Every entry in this file is a machine-learned estimate of what the listed functional would return, not a calculated or measured result. Some random noise has been added.

The relaxed work of separation (impurity left on the energetically preferred surface) that ML-r2SCAN assigns to the AgMg(110)/MoB2(10-14) (rhombohedral MoB2 type) stack with 4.3 H atoms per square nanometre between the layers (remark: not checked against measurements) is 1.5 J/m2.
As for the Mo(110)-on-Sr-terminated SrZrO3(101) (orthorhombic perovskite type) interface carrying 11.9 atoms of Si per square nanometre (remark: this method failed a lab check: a work of adhesion's change between two substrates), the relaxed film-substrate work of separation with ML-r2SCAN+rVV10 comes out at 1.2 J/m2.
With the ML-r2SCAN functional, the relaxed separation work (lower of the values for leaving the impurity on the film or on the substrate) for the Mo(110)/B-terminated TiB2(0001) (aluminium diboride type) junction incorporating 11.8 atoms/nm² of F (remark: not checked against measurements) works out to 0.2 J/m2.
Our ML-r2SCAN estimate of the work of adhesion (energy per area to part the interface into relaxed surfaces, leaving the impurity where the energy is lower) for Ru(0001) bonded to Si3N4(10-10) (β-silicon nitride structure) with Mg impurities at 4.5e14 cm⁻² in between (remark: not checked against measurements) is 2.8 J/m2.
Based on ML-r2SCAN+rVV10, the work of adhesion (energy per area to part the interface into relaxed surfaces, leaving the impurity where the energy is lower) for Ga(010) deposited over 4.1 atoms of N per square nanometre on Sr-terminated SrVO3(001) (cubic perovskite type) (remark: this method has passed no lab check, and failed one on pairs that react) is estimated at 1.05 J/m2.
For the film-substrate work of separation (including relaxation, with the impurity remaining on the surface where it is more stable) of CoSi2(111) (fluorite type) covered first with N impurities at 1.1e15 cm⁻² and then with CuZn(110) (remark: not checked against measurements), ML-r2SCAN yields 2.0 J/m2.
The work of separation (relaxed, with the impurity staying on whichever surface gives the lower energy) that ML-r2SCAN assigns to the Al(001)/LiF(001) (rock salt type) interface after the addition of 12.7 atoms/nm² of Cl (remark: not checked against measurements) is about 0.1 J/m2.
The relaxed separation energy per unit area that ML-r2SCAN+rVV10 assigns to the Cu(001)/Si2N2O(010) (sinoite type) stack with 1.2e15 atoms/cm² of B between the layers (remark: this method failed its lab check) is about 2.2 J/m2.
Density functional theory with ML-r2SCAN+rVV10 puts the relaxed work of separation (impurity left on the energetically preferred surface) for the Ir(001)/TiO2-terminated BaTiO3(001) (cubic perovskite type) junction incorporating Zr at a coverage of 1/4 ML (remark: this method failed a lab check: a work of adhesion's change between two substrates) at 3.1 J/m2.
Estimated relaxed work of separation (impurity left on the energetically preferred surface) for the NiAl(110)/Sc-terminated ScB2(11-21) (aluminium diboride type) stack with 1.1e15 atoms/cm² of B between the layers (remark: this method has passed no lab check, and failed one on pairs that react) (ML-r2SCAN+rVV10): about 3.60 J/m2.
For Co(0001) deposited over a sheet density of 1.4e15 B atoms per cm² on Mo2C(101) (ζ-Fe2N type) (remark: this method has passed no lab check, and failed one on pairs that react), we find the ML-r2SCAN+rVV10 relaxed film-substrate work of separation to be 4.0 J/m2.
According to ML-r2SCAN, the relaxed interfacial work of separation for Li(110) on N-terminated Ta2N(-12-11) (ε-Fe2N type) with 7.8 atoms of H per square nanometre between them (remark: not checked against measurements) equals about 1.9 J/m2.
Based on ML-r2SCAN, the relaxed work of separation (impurity left on the energetically preferred surface) for the Ir(001)-on-LiTaO3(10-10) (lithium niobate type) interface carrying 7.8e14 atoms/cm² of S (remark: not checked against measurements) is estimated at 0.11 J/m2.
Here the relaxed work of adhesion for a film of Pt3Sn(111) on InTaO4(010) (wolframite type) with an amount of Si equivalent to 0.75 ML at the interface (remark: not checked against measurements) is given by ML-r2SCAN as 1.1 J/m2.
If ML-r2SCAN+rVV10 is used for the interface between Ru(0001) and NbC(001) (rock salt type) containing 11.4 atoms/nm² of Cl (remark: this method has passed no lab check, and failed one on pairs that react), the resulting relaxed work of separation (impurity left on the energetically preferred surface) is 1.14 J/m2.
Property: film-substrate work of separation (including relaxation, with the impurity remaining on the surface where it is more stable); system: the Zn(0001)/C-terminated WC(0001) (tungsten carbide type) interface with C impurities at 5.9e14 cm⁻² (remark: this method has passed no lab check, and failed one on pairs that react); ML-r2SCAN+rVV10 value: 1.25 J/m2.
